Estimated by a model fitted to DFT

{"formula": "monoclinic HfO2", "case": "Cd on Hf's site next to interstitial H", "xc": "ML-HSE06", "binding energy with pair and constituents neutral [eV]": 5.09}
{"formula": "2H-AlN", "case": "nearest-neighbor pair of a vacant N site and Ta on the Al site", "xc": "ML-estimated HSE06", "binding energy evaluated at the valence band's top [eV]": -2.42}
{"formula": "rutile (TiO2)", "case": "Re replacing a Ti atom next to Sc at a Ti site", "xc": "ML-estimated HSE06", "binding energy of the -1 complex [eV]": 0.12}
{"formula": "4H-SiC", "case": "extra, interstitial Mn atom beside Ca substituting for Si", "xc": "ML-estimated HSE06", "binding energy (positive if they attract) (between neutral defects) [eV]": 3.6}
{"formula": "wurtzite ZnO", "case": "Na on Zn's site next to interstitial C", "xc": "surrogate HSE06", "binding energy with the Fermi level at the conduction band's bottom [eV]": 0.38}
{"formula": "monoclinic ZrO2", "case": "Cu at a site normally held by Zr with La on the Zr sublattice as its nearest neighbour", "xc": "ML-estimated HSE06", "binding energy with pair and constituents neutral [eV]": 1.44}
{"formula": "β-Si3N4", "sg": "P63/m", "case": "substitutional Zn on the Si sublattice paired with the Si vacancy", "xc": "ML-HSE06", "energy released by the reaction Zn_Si(-2) + v_Si(-2) → Zn_Si–v_Si(-4) [eV]": -1.23}
{"formula": "cubic GaSb", "case": "nearest-neighbour configuration of interstitial Cr and Cu at an interstitial site", "xc": "ML-predicted HSE06", "binding energy of the pair in charge state +2 [eV]": 0.03}
{"formula": "beta-Ga2O3", "sg": "C2/m", "case": "Li interstitial as a nearest neighbour of the F_i defect", "xc": "estimated HSE06", "binding energy (positive if they attract) (F_i(-1) + Li_i(+1) → F_i–Li_i(0)) [eV]": 0.9}
{"formula": "bixbyite In2O3", "case": "complex of a Li_In substitution and a potassium atom at an interstitial site", "xc": "surrogate HSE06", "binding energy (positive if they attract) (Fermi level at mid-gap) [eV]": 1.49}
{"formula": "cubic ZnS", "case": "P at a Zn site next to Si in place of one Zn atom", "xc": "ML-HSE06", "charge-neutral pair binding energy [eV]": 0.88}
{"formula": "hafnon, HfSiO4", "case": "substitutional La on the Hf site directly beside the Hf monovacancy", "xc": "ML-HSE06", "binding energy (positive if they attract) (between neutral defects) [eV]": 1.35}
{"formula": "zinc-blende InP", "sg": "F-43m", "case": "complex of an extra H atom between lattice sites and interstitial Be at nearest-neighbour separation", "xc": "ML-estimated HSE06", "complex binding energy for total charge +3 [eV]": -0.54}
{"formula": "α-SnO", "sg": "P4/nmm", "case": "Li on Sn's site next to interstitial Co", "xc": "surrogate HSE06", "stabilization energy of the pair in Li_Sn(-1) + Co_i(+2) → Li_Sn–Co_i(+1) [eV]": 1.06}
{"formula": "orthorhombic Si2N2O", "case": "B on Si's site next to F on N's site", "xc": "ML-predicted HSE06", "neutral-state association energy [eV]": 3.92}
{"formula": "hexagonal GeO2", "case": "S on the O sublattice directly beside an extra N atom between lattice sites", "xc": "ML-predicted HSE06", "fixed-charge binding energy for S_O(0) + N_i(-1) → S_O–N_i(-1) [eV]": 0.8}
{"formula": "diamond", "case": "Pt replacing a C atom beside As replacing a C atom", "xc": "ML-predicted HSE06", "pair binding energy (As_C(+1) + Pt_C(0) → As_C–Pt_C(+1)) [eV]": 0.09}
{"formula": "α-quartz SiO2", "case": "barium replacing a silicon atom next to sulfur replacing an oxygen atom", "xc": "estimated HSE06", "binding energy at E_F = the conduction band's bottom [eV]": 0.94}
{"formula": "cubic Y2O3", "sg": "Ia-3", "case": "Ti on Y's site next to Zr on Y's site", "xc": "estimated HSE06", "binding energy (positive if they attract) (Ti_Y(+1) + Zr_Y(+1) → Ti_Y–Zr_Y(+2)) [eV]": -0.02}
{"formula": "crystalline InGaZnO4, with Ga and Zn ordered in rows", "case": "Ta_Ga-H_i pair", "xc": "ML-predicted HSE06", "binding energy in the neutral charge state [eV]": -0.37}
{"formula": "2H-MoS2", "case": "nearest-neighbor pair of interstitial Li and P replacing a S atom", "xc": "ML-estimated HSE06", "binding energy when E_F lies at the valence band's top [eV]": 0.58}
{"formula": "rock-salt MgO", "case": "first-neighbour pair formed by a single P atom replacing O and Cl at a site normally held by O", "xc": "ML-predicted HSE06", "binding energy for all-neutral constituents [eV]": 4.24}
{"formula": "theta-Al2O3", "sg": "C2/m", "case": "F_O substitutional defect next to a single Sn atom replacing Al", "xc": "surrogate HSE06", "binding energy (positive if they attract) (between neutral defects) [eV]": 3.09}
{"formula": "2H-WSe2", "sg": "P63/mmc", "case": "first-neighbour pair formed by the Cl-on-Se substitution and one Mn atom in an interstitial position", "xc": "ML-HSE06", "binding energy (positive if they attract) (Cl_Se(+1) + Mn_i(+2) → Cl_Se–Mn_i(+3)) [eV]": -0.72}